# Estimates from a network trained on simulations for real and hypothetical materials

| Formula | Symmetry | Method | Single-crystal elastic constant C13 [GPa] |
|---|---|---|---|
| strontium magnesium phosphide Sr3Mg2P4 | No. 12 | ML-r2SCAN | 26 |